Surrogate-model predictions

| crystal | theory | remark | work of separation W_sep [J/m^2] |
|---|---|---|---|
| Ag₂SO₄(011) on Ba₃V₂O₈(01-12) | estimated r2SCAN+rVV10 | - | 1.1 |
| P63/mmc BaAgP(10-10) on Fm-3m PbTe(100) | estimated r2SCAN+rVV10 | - | 0.7 |
| Na(111) on Mg₄Nb₂O₉(0001) | estimated r2SCAN+rVV10 | this method failed a lab check: work of separation | 0.9 |
| I4/mmm In(110) on P63/mmc K3Bi(0001) | estimated r2SCAN+rVV10 | this method failed a lab check: work of separation | 0.8 |
| Al(110) on Ca₃BiN(110) | estimated r2SCAN+rVV10 | this method failed a lab check: work of separation | 1.7 |
| P6/mmm SrAg5(10-10) on P-3m1 PtTe2(0001) | estimated r2SCAN+rVV10 | - | 1.3 |
| MgAl₂Se₄(0001) on BP(110) | estimated r2SCAN+rVV10 | - | 0.3 |
| Pnma PdSi(111) on P-3m1 Nd2O3(0001) | estimated r2SCAN+rVV10 | this method failed a lab check: work of separation | 1.2 |
| Pm-3m LaZn(110) on P63/mmc LiO(11-20) | estimated r2SCAN+rVV10 | this method failed a lab check: work of separation | 5.7 |
| As₂Se₃(010) on Th₃P₄(110) | estimated r2SCAN+rVV10 | - | 0.8 |
| I4/mmm In(001) on P4/nmm BiOF(001) | estimated r2SCAN+rVV10 | this method failed a lab check: work of separation | 0.4 |
| TiGe₂(001) on ZnO(0001)B | estimated r2SCAN+rVV10 | this method failed a lab check: work of separation | 1.9 |